# Learned estimates of DFT results for possibly hypothetical materials (not first-principles results)

1. β-Al0.25In0.25Ga1.5O3/β-AlGaO3 heterojunction on a (010) β-Al0.5In0.25Ga1.25O3 substrate: an ML model of a dielectric-dependent hybrid + SOC (remark: this method failed a lab check) VBO (β-Al0.25In0.25Ga1.5O3 − β-AlGaO3) 0.01 eV
2. NaTaO3/NaSbO3 heterojunction on a (001) SrHf0.5Ge0.5O3 substrate: an ML model of a dielectric-dependent hybrid + SOC (remark: this method failed a lab check) VBO (NaTaO3 − NaSbO3) 0.41 eV
3. SrHfO3/Ba0.5Sr0.5Zr0.75Sn0.25O3 heterojunction on a (001) SrTiO3 substrate: an ML model of a dielectric-dependent hybrid + SOC (remark: this method failed a lab check) VBO (SrHfO3 − Ba0.5Sr0.5Zr0.75Sn0.25O3) 0.10 eV
4. β-Al0.5In0.25Ga1.25O3/β-Al1.5In0.25Ga0.25O3 heterojunction on a (001) β-In0.25Ga1.75O3 substrate: an ML model of a dielectric-dependent hybrid + SOC (remark: this method failed a lab check) VBO (β-Al0.5In0.25Ga1.25O3 − β-Al1.5In0.25Ga0.25O3) 0.36 eV